Predictions of a model fitted to DFT for real and hypothetical materials:

Compound & Theory & Segregation free energy at grain boundaries (ΔF_seg) [eV] \\
\hline
hafnium in tantalum at 700 K & ML-r2SCAN & -0.44 \\